{"formula": "RbY3Bi4", "sg": "Cmmm", "xc": "ML-r2SCAN", "estimated energy gap [eV]": 0.00}
{"formula": "non-crystalline 30.9Al2O3-52.9SiO2-16.2P2O5 (mol%)", "xc": "ML-r2SCAN", "remark": "a learned potential made the glass", "low-frequency dielectric constant": 4.82}
{"formula": "non-crystalline Ge22Sb25Se53", "xc": "ML-r2SCAN with HSE06's shift", "remark": "a learned potential made the glass; this method failed a lab check", "estimated Tauc bandgap Eg [eV]": 1.01}
{"formula": "NiPd4Au2", "sg": "Cmmm", "xc": "ML-r2SCAN+D4, from the Fermi surface", "average plasma frequency [eV]": 5.37}
{"formula": "IrInSn(2 2 1)", "sg": "P42/mmc", "xc": "ML-PBEsol", "E_vac − EF [eV]": 4.43}
{"formula": "Ta2Si on BeTe(001)", "xc": "ML-r2SCAN with HSE06 band edges", "remark": "this method failed a lab check", "barrier height ΦBn [eV]": 1.94}
{"formula": "Os(10-11)/YTaO4(001) Schottky contact", "xc": "ML-r2SCAN+rVV10 with HSE06 band edges", "remark": "this method failed a lab check", "barrier height ΦBn [eV]": 1.84}
{"formula": "bilayer ReTe2", "xc": "ML-r2SCAN+rVV10", "remark": "this method failed a lab check", "work of adhesion [J/m^2]": 0.338}
{"formula": "UPtSn(10-11)", "sg": "P-62m", "xc": "ML-r2SCAN", "surface energy γ [J/m^2]": 1.20}
{"formula": "ErPtSi", "sg": "Pnma", "case": "(001) surface", "xc": "ML-r2SCAN", "E_vac − EF [eV]": 3.49}
{"formula": "Na3MoO4Cl", "sg": "P4/nmm", "case": "neutral O vacancy, under oxygen-rich conditions", "xc": "ML-r2SCAN", "defect formation enthalpy ΔHf [eV]": 5.09}
{"formula": "Ac3SiSe2", "sg": "Immm", "xc": "ML-r2SCAN", "unscreened plasma frequency ωp from the r²SCAN functional [eV]": 3.39}
{"formula": "PbClF(001)/Pb2ZrTiO6(110) [perovskite (100)] junction", "xc": "ML-r2SCAN+rVV10 with HSE06 band edges", "valence-band offset (PbClF minus Pb2ZrTiO6) [eV]": -2.42}
{"formula": "CaHf15O31", "sg": "P1", "xc": "ML-r2SCAN", "total (electronic + ionic) dielectric constant": 18.8}
{"formula": "GaSb/InAs0.5P0.5 on InAs(110)", "xc": "ML-HSE06 + spin-orbit coupling", "remark": "this method failed a lab check", "conduction-band offset (InAs0.5P0.5 minus GaSb) [eV]": -0.80}
{"formula": "Ba3Bi2WO9(0001)", "sg": "P-3c1", "xc": "ML-r2SCAN", "ionisation energy [eV]": 3.70}
{"formula": "Sr2CuO2Br2", "sg": "I4/mmm", "xc": "ML-r2SCAN+rVV10", "remark": "without LO-TO splitting", "maximum zone-center phonon frequency (no LO-TO splitting) [1/cm]": 493}
{"formula": "ScRh3(110) deposited on MgPd(110)", "xc": "ML-r2SCAN+rVV10", "remark": "this method failed a lab check", "interfacial work of separation [J/m^2]": 3.29}
{"formula": "Fr2SiP2", "sg": "Ibam", "case": "P vacancy", "xc": "ML-DD-RSH-CAM", "remark": "further charges may be stable", "ε(+1/0) − Ev [eV]": 1.38}
{"formula": "HfTi2Mo(2 1 1)", "sg": "F-43m", "xc": "ML-r2SCAN", "E_vac − EF [eV]": 3.61}
{"formula": "a-Nb0.9Zr0.1O2.45/Ge interface", "xc": "ML-r2SCAN with hybrid band edges", "remark": "a learned potential made the glass; this method failed a lab check", "electron tunneling barrier [eV]": 1.09}
{"formula": "amorphous Ge11As11Si12S66", "xc": "ML-r2SCAN+rVV10", "remark": "a learned potential made the glass", "mass density (ρ) [g/cm^3]": 2.43}
{"formula": "Ti3Au2B4(0001)", "sg": "P-3m1", "xc": "ML-r2SCAN", "E_vac − EF [eV]": 4.16}
{"formula": "non-crystalline 33TiO2-32ZrO2-20SiO2-15SrO (mol%)", "xc": "ML-r2SCAN+rVV10", "remark": "a learned potential made the glass", "mass density (ρ) [g/cm^3]": 4.16}